Surrogate-model predictions

orthorhombic Cu3Al(100) on a rhombohedral Ga2O3(0001) substrate by ML-predicted r²SCAN+rVV10 (remark: this method failed a lab check: work of separation) → W_sep 1.8 J m-2
hexagonal Pd2Ge(10-10) on a tetragonal TiH2(101) substrate by ML-predicted r²SCAN+rVV10 → W_sep 2.15 J m-2
cubic Na(110) on a cubic V3Si(100) substrate by ML-predicted r²SCAN+rVV10 → W_sep 1.41 J m-2
hexagonal SrPd5(11-21) on a tetragonal HfH2(101) substrate by ML-predicted r²SCAN+rVV10 → W_sep 2.93 J m-2
tetragonal NbRu(101) on a rhombohedral CdCl2(0001) substrate by ML-predicted r²SCAN+rVV10 (remark: this method failed a lab check: work of separation) → W_sep 0.96 J m-2
Zr(0001)/N-terminated MoN(11−20) by ML-predicted r²SCAN+rVV10 (remark: this method has passed no lab check, and failed one on pairs that react) → W_sep 4.43 J m-2
cubic CdS(111)A on a hexagonal WS2(0001) substrate by ML-predicted r²SCAN+rVV10 → W_sep 0.33 J m-2
hexagonal La(0001) on a tetragonal Ta2Ni(211) substrate by ML-predicted r²SCAN+rVV10 → W_sep 3.04 J m-2
hexagonal Pm(0001) on an orthorhombic InSbS3(001) substrate by ML-predicted r²SCAN+rVV10 (remark: this method failed a lab check: work of separation) → W_sep 2.67 J m-2
tetragonal LaCuOSe(100) on a tetragonal BaTe3(101) substrate by ML-predicted r²SCAN+rVV10 → W_sep 0.85 J m-2
orthorhombic HfSi2(001) on a hexagonal Cr2AlC(0001) substrate by ML-predicted r²SCAN+rVV10 → W_sep 4.53 J m-2
hexagonal NbN(10-10) on a SiC(100) [F-43m] substrate by ML-predicted r²SCAN+rVV10 (remark: this method failed a lab check: work of separation) → W_sep 2.48 J m-2